Output of a DFT surrogate for real and hypothetical materials.

Compound, Symmetry, System, Method, Work function Φ [eV]
intermetallic Lu2CoGa3(10-11), "P63/mmc, #194", -, ML-r2SCAN, 3.53
intermetallic Mg2PdAg(110), "Fm-3m, #225", -, ML-r2SCAN, 4.07
C2 N1 Zr6(10-10), "P-31m, #162", -, ML-r2SCAN, 3.07
Al4 Ge3 Hf2 Ir3 Sc3(001), "P4mm, #99", -, ML-r²SCAN+rVV10, 3.52
B3 C3 Ca1(321), "Pm-3n, #223", -, ML-r2SCAN, 3.97
Mg6VO12, R-3, (0001) surface, ML-r2SCAN, 6.59
radium silver boride RaAgB4, "Cmcm, #63", (130) facet, ML-r2SCAN, 2.81
Sc2MgZn2, P4/mbm, (310) surface, ML-r2SCAN, 3.71